Predictions of a model fitted to DFT for real and hypothetical materials:

Q: What does ML-r2SCAN give for Lu3GaO6 (Cmc21)?
A: The electron effective mass along the c axis is 0.40 m_0.

Task: estimate the ML-r2SCAN+U result for FrYMnO3 (No. 63).
Answer: electron effective mass along the c axis 0.43 m_0

Task: estimate the ML-r2SCAN+U result for Ba8Mn8O21 (No. 6).
Answer: electron effective mass along the c axis 4.3 m_0

Q: What does ML-r2SCAN+U give for BaMnF4 (No. 140)?
A: The electron effective mass along the c axis is 0.59 m_0.

Q: What does ML-r2SCAN give for Ba2CaSb2O8 (R-3m)?
A: The electron effective mass along the c axis is 0.48 m_0.

Q: What does ML-r2SCAN+rVV10 give for La2Mg2Te5 (Pmc21)?
A: The electron effective mass along the c axis is 0.69 m_0.

Task: estimate the ML-r2SCAN+rVV10 result for Li2MnI4 (No. 121).
Answer: electron effective mass along the c axis 6.6 m_0

Q: What does ML-r2SCAN give for CaLa2GeN4 (No. 63)?
A: The electron effective mass along the c axis is 0.85 m_0.